Estimates for ideal, clean interfaces

Fm-3m ThGe(100) on Pm-3m Na3OCl(100)
functional: estimated r2SCAN+rVV10
remark: this method failed a lab check: work of separation
work of separation: 2.22 J/m²

film of cubic LaRu2(111) on α-Ta(110)
functional: estimated r2SCAN+rVV10
work of separation: 3.14 J/m²

film of hexagonal MoTe2(0001) on cubic PbSe(110)
functional: estimated r2SCAN+rVV10
work of separation: 0.39 J/m²

Fm-3m NiSi2(110) on Pm-3m VIr3(110)
functional: estimated r2SCAN+rVV10
work of separation: 4.82 J/m²

Mo(110) bonded to MgAl2O4(001)
functional: estimated r2SCAN+rVV10
remark: this method failed a lab check: a work of adhesion's change between two substrates
work of separation: 1.2 J/m²

film of AlB2-type YbSi2(10-11) on cubic NiAl(111)
functional: estimated r2SCAN+rVV10
work of separation: 3.05 J/m²

Sc(0001) bonded to ε-TaN-structured TaN(10−11)
functional: estimated r2SCAN+rVV10
remark: this method has passed no lab check, and failed one on pairs that react
work of separation: 4.05 J/m²

film of cubic NaF(100) on rhombohedral Y6WO12(01-12)
functional: estimated r2SCAN+rVV10
work of separation: 0.78 J/m²

film of hexagonal WC(10-10) on cubic ScPd3(110)
functional: estimated r2SCAN+rVV10
work of separation: 3.63 J/m²

Fm-3m Pt(100) on Fm-3m Co2MnGe(100)
functional: estimated r2SCAN+rVV10
work of separation: 5.44 J/m²

Mo(110) bonded to MgWO4(−111)
functional: estimated r2SCAN+rVV10
remark: this method failed a lab check: a work of adhesion's change between two substrates
work of separation: 1.77 J/m²

film of Chevrel-phase Mo3Te4(01-12) on monoclinic ZrS3(001)
functional: estimated r2SCAN+rVV10
remark: this method failed a lab check: work of separation
work of separation: 0.18 J/m²

Sr(111) on NaTaO3(010) (orthorhombic perovskite structure)
functional: estimated r2SCAN+rVV10
remark: this method failed a lab check: a work of adhesion's change between two substrates
work of separation: 0.96 J/m²

film of tetragonal Ta2Ni(110) on hexagonal K3P(0001)
functional: estimated r2SCAN+rVV10
remark: this method failed a lab check: work of separation
work of separation: 0.99 J/m²

film of tetragonal Ir3Si(001) on hexagonal Ru7B3(10-10)
functional: estimated r2SCAN+rVV10
work of separation: 4.65 J/m²

film of orthorhombic AlGaN2(110) [wurtzite (10-10)] on 4H SiC(10-10)
functional: estimated r2SCAN+rVV10
work of separation: 2.78 J/m²

P6/mmm TaB2(0001) on Pnma TiB(101)
functional: estimated r2SCAN+rVV10
work of separation: 5.86 J/m²

film of hexagonal Zn(0001) on tetragonal TiAlN2(001) [rock salt (100)]
functional: estimated r2SCAN+rVV10
work of separation: 1.58 J/m²

film of tetragonal AgAlSe2(101) on tetragonal AlInAs2(100) [zincblende (110)]
functional: estimated r2SCAN+rVV10
work of separation: 0.55 J/m²

film of cubic HfO2(111) on rhombohedral GaF3(01-12)
functional: estimated r2SCAN+rVV10
work of separation: 0.79 J/m²

film of orthorhombic Nb2B3(010) on tetragonal CuBSe2(101)
functional: estimated r2SCAN+rVV10
remark: this method failed a lab check: work of separation
work of separation: 2.81 J/m²

film of α-Al(111) on hexagonal TaSi2(0001)
functional: estimated r2SCAN+rVV10
work of separation: 3.25 J/m²

film of tetragonal PdHg(110) on trigonal MgCl2(0001)
functional: estimated r2SCAN+rVV10
remark: this method failed a lab check: work of separation
work of separation: 0.2 J/m²

I4/mmm Ca4Sb2O(001) on Cmce P(010)
functional: estimated r2SCAN+rVV10
work of separation: 0.5 J/m²